Surrogate-model predictions

According to ML-estimated DFT-HSE06, the (Re_Hf + O_i) complex in monoclinic hafnium dioxide (space group #14) has a binding energy Eb (energy released on pairing) for Re_Hf⁰ + O_i²⁻ -> (Re_Hf-O_i)²⁻ of 0.23 eV.
According to estimated DFT-HSE06, niobium at the molybdenum position adjacent to an interstitial vanadium atom in molybdenite (molybdenum(IV) sulfide) (space group #194) has a binding energy Eb (energy released on pairing) for Nb_Mo⁻ + vanadium_i²⁺ -> (Nb_Mo-vanadium_i)⁺ of 0.96 eV.